This document contains no calculations or measurements, only machine-learned estimates of what each named method would give. Some random noise has been added.

The ML-predicted r2SCAN relaxed work of adhesion for the Pd(001)/TiO2(110) (rutile structure) boundary decorated with an amount of F equivalent to 0.59 ML (remark: not checked against measurements) is 1.1 J/m2.
Modelling Co(0001) in contact with X1 oxyorthosilicate-type La2SiO5(100) across an interface containing H at an areal density of 14.3 nm^-2 (remark: this method failed a lab check: a work of adhesion's change between two substrates) with ML-predicted r2SCAN+rVV10, one finds that the relaxed film-substrate work of separation is 0.52 J/m².
Next is substitutional Ba on the Ge site and Zn occupying one Si site side by side in SiGe, ordered as zinc blende (the real alloy is random) (remark: all defects neutral), where ML-predicted HSE06 puts the defect-defect binding energy at about 1.5 eV.
Density functional theory with ML-predicted HSE06 puts the association energy (energy released on pairing, with all species neutral) for SiGe containing O at an interstitial site and O at a site normally held by Ge as nearest neighbours at 2.3 eV.
Modelling the S_i defect at the interface between TaGe2 and Ge(111) (remark: an idealized interface) with ML-predicted r2SCAN, one finds that the best-site segregation energy (interface minus semiconductor interior) is -2.5 eV.
ML-predicted r2SCAN predicts the interfacial work of separation for a layer of Ag(111) on a substrate of YF3(111) (β-YF3 structure) with Zr at an areal density of 6.7 nm^-2 sandwiched between them (remark: not checked against measurements) to be 1.14 J/m².
For the work of adhesion (energy per area to part the interface into relaxed surfaces, leaving the impurity where the energy is lower) of Ir(001) deposited over S at 12.2 atoms per nm² on rutile-type IrO2(101) (remark: not checked against measurements), ML-predicted r2SCAN yields 0.42 J/m².
With ML-predicted r2SCAN, the work of separation (relaxed separated slabs minus the joined interface, per unit area, with the impurity on its preferred side) for the Ag(001)/CdF2(111) (fluorite structure) interface with O at 2.0 atoms per nm² (remark: not checked against measurements) is about 0.8 J/m2.
Turning to interstitial Cu sitting between the RhSn2 (relaxed from COD 1523795) film and the Si(111) surface (remark: an idealized interface), the ML-predicted r2SCAN interface segregation energy (lowest-energy interface site minus semiconductor bulk site) amounts to -1.42 eV.
The value we adopt for the ML-predicted r2SCAN interfacial work of separation (both surfaces relaxed, impurity retained by the one that binds it more strongly) of a film of Ta(110) on spinel-type MgAl2O4(001) with 3.1 atoms of O per square nanometre at the interface (remark: not checked against measurements) is 0.4 J/m2.
Result for one Au atom in an interstitial position held at a vacancy decorated with three Sb on adjacent substitutional sites in germanium (remark: all defects neutral), ML-predicted HSE06 level, stepwise interstitial binding energy: 3.15 eV.
Based on ML-predicted r2SCAN, the segregation energy per atom (most stable interface position minus a position inside the semiconductor) for the amorphous In0.9P0.1O1.6/Si(001) heterointerface hosting the P-on-Si substitution (remark: an idealized interface; a learned potential made the glass) is estimated at -0.7 eV.
